trigonal BiPdSbO6 (#149) by ML-r²SCAN => largest shear thickness coupling k2 3.4 %
orthorhombic Te3Se2O11 (#36) by ML-r²SCAN => largest shear thickness coupling k2 10.5 %
Ga2CuFeO6 (Cmc21) by ML-r2SCAN+U and HSE06 => largest shear thickness coupling k2 1.2 %
monoclinic KYSiS4 (#4) by ML-r2SCAN+rVV10 and r2SCAN => largest shear thickness coupling k2 1.1 %
Ba3Bi4O9 (R3) by ML-r2SCAN and HSE06 => largest shear thickness coupling k2 13.2 %
cubic HgZn3S4 (#215) by ML-r²SCAN => largest shear thickness coupling k2 2.4 %
monoclinic Ag3BiSe2S2 (#5) by ML-r2SCAN+rVV10 and r2SCAN => largest shear thickness coupling k2 13.0 %
monoclinic AgCd2AlSe2S2 (#8) by ML-r2SCAN+rVV10 and r2SCAN => largest shear thickness coupling k2 6.1 %
Ba4CaGe2P4 (Cm) by ML-r2SCAN+rVV10 and r2SCAN => largest shear thickness coupling k2 0.5 %
rhombohedral HfTa(PO4)3 (#161) by ML-r²SCAN => largest shear thickness coupling k2 0.1 %
triclinic AlTlSi3O8 (#1) by ML-r²SCAN => largest shear thickness coupling k2 6.8 %
tetragonal CsAsO2N2H4 (#96) by ML-r²SCAN => largest shear thickness coupling k2 0.0 %
rhombohedral ZrSnMo7PtSe14 (#160) by ML-r2SCAN+rVV10 and r2SCAN => largest shear thickness coupling k2 1.4 %
monoclinic Na5PdF4 (#8) by ML-r²SCAN => largest shear thickness coupling k2 1.7 %
hexagonal Y3AgSnSe7 (#173) by ML-r2SCAN+rVV10 and r2SCAN => largest shear thickness coupling k2 9.6 %
RbZn2(AlO3)Br2 (R3) by ML-r²SCAN => largest shear thickness coupling k2 2.0 %
triclinic ZnGaBTe3Se (#1) by ML-r2SCAN+rVV10 and r2SCAN => largest shear thickness coupling k2 0.5 %
triclinic MgHg3As16 (#1) by ML-r2SCAN+rVV10 and r2SCAN => largest shear thickness coupling k2 1.5 %
cubic NaInRh4O8 (#216) by ML-r²SCAN => largest shear thickness coupling k2 1.4 %
orthorhombic CsTmHfSe4 (#19) by ML-r2SCAN+rVV10 and r2SCAN => largest shear thickness coupling k2 0.2 %
triclinic CuNiAs2O7 (#1) by ML-r2SCAN+U and HSE06 => largest shear thickness coupling k2 7.9 %
CaY2SnS3O3 (R3m) by ML-r2SCAN+U and HSE06 => largest shear thickness coupling k2 3.9 %
monoclinic Ra2Ga2SiO7 (#4) by ML-r²SCAN => largest shear thickness coupling k2 0.6 %
orthorhombic MgGaON (#29) by ML-r²SCAN => largest shear thickness coupling k2 9.5 %
Sr2OF3 (Pm) by ML-PBEsol+U => largest shear thickness coupling k2 2.8 %
orthorhombic FeGeN2 (#33) by ML-r2SCAN and HSE06 => largest shear thickness coupling k2 1.7 %
rhombohedral BiNa2FeO6 (#146) by ML-r2SCAN+U and HSE06 => largest shear thickness coupling k2 2.6 %
GaSc2(PO4)3 (C2) by ML-r²SCAN => largest shear thickness coupling k2 1.2 %
tetragonal AgIn5Te4S4 (#111) by ML-r2SCAN+rVV10 and r2SCAN => largest shear thickness coupling k2 2.8 %
tetragonal Sr2RuO5 (#107) by ML-r²SCAN => largest shear thickness coupling k2 5.2 %
monoclinic SrAg2ZrSe2S2 (#5) by ML-r2SCAN+rVV10 and r2SCAN => largest shear thickness coupling k2 7.0 %
orthorhombic ZnMgS2 (#26) by ML-r²SCAN => largest shear thickness coupling k2 3.6 %